Formula & Symmetry & Functional & Remark & Predicted bandgap [eV] \\
\hline
Cu$_{11}$Zn$_{3}$S$_{2}$Cl$_{24}$F$_{2}$ & P4mm & ML-HSE06 & - & 0.62 \\
HoOF & P4/nmm & ML-HSE06+D3 & 4f levels left out & 6.77 \\
Al$_{2}$CaSiS$_{6}$ & P4/ncc & ML-HSE06 & - & 4.07 \\
BiIn$_{7}$Ga$_{7}$CuP$_{16}$ & C2 & ML-HSE06 & - & 0.09 \\
Hf3Co2W3O16 & Ibca & ML-HSE06 & - & 1.37 \\
CoMgAsO$_{4}$F & P-1 & ML-HSE06 & - & 4.19 \\
NaMg14RhO16 & P4/mmm & ML-HSE06 & - & 3.82 \\
Ti$_{2}$CaSrN$_{4}$ & P4mm & ML-HSE06 & - & 1.84 \\
SrHgTe2 & I-42d & ML-HSE06+D3 & - & 1.46 \\
Sb$_{2}$O$_{3}$ & P1 & ML-HSE06 & - & 3.37 \\
CsPO$_{3}$ & Cmce & ML-DD-r²SCANH with spin-orbit coupling & - & 9.57 \\
YNaAs$_{2}$O$_{7}$ & C2 & ML-HSE06 & - & 5.81 \\
GaSc$_{4}$N$_{5}$ & I4/m & ML-HSE06 & - & 1.62 \\
Bi2NGd2 & R3m & ML-GW (G₀W₀@r²SCAN) & - & 0.21 \\
Al$_{4}$CON$_{2}$ & I-42m & ML-HSE06 & - & 3.06 \\
C$_{5}$H$_{7}$ClN$_{2}$NiO$_{4}$ & Pna2$_{1}$ & ML-HSE06 & - & 4.54 \\
Al$_{5}$As$_{5}$S$_{8}$O$_{12}$ & Cmce & ML-DD-r²SCANH & - & 4.57 \\
Ga$_{3}$YNa$_{3}$K$_{6}$F$_{21}$ & P2$_{1}$ & ML-HSE06 & - & 8.65 \\
CsCuS$_{2}$O$_{8}$ & P-1 & ML-HSE06 & - & 2.25 \\
Ta$_{4}$Li$_{10}$RbCsTe$_{16}$ & I-4m2 & ML-HSE06 & - & 2.01 \\
Sc$_{2}$Ag$_{3}$YS$_{6}$ & C2/m & ML-HSE06 & - & 2.48 \\
Tl$_{2}$TeAs$_{2}$S$_{6}$ & P-3 & ML-HSE06 & - & 1.71 \\
Y4Hf2ZrSc4N12 & P4mm & ML-HSE06 & - & 0.76 \\
WTi$_{3}$Rb$_{6}$Cl$_{15}$F$_{9}$ & R-3 & ML-HSE06 & - & 2.98 \\
La6Th7Pt14O52 & P-1 & ML-HSE06 & - & 1.53 \\
ordered K0.5Li0.5AgCl2 & I222, #23 & ML-HSE06 & - & 2.73 \\
Cd$_{3}$As$_{2}$O$_{8}$ & P2$_{1}$/c & ML-HSE06 & - & 3.53 \\
AlSrH$_{4}$I & C2/m & ML-HSE06 & - & 4.33 \\
ordered K1.75Rb0.25YZrSe4 & P2/m, #10 & ML-HSE06 & - & 0.00 \\
Sn$_{24}$H$_{18}$BrCo$_{2}$KO$_{8}$ & P-1 & ML-HSE06 & - & 1.27 \\
ZnSnS$_{3}$O$_{12}$ & R3c & ML-HSE06 & - & 4.71 \\
Mg$_{2}$CdP$_{2}$ & I4$_{1}$32 & ML-HSE06 & - & 1.88 \\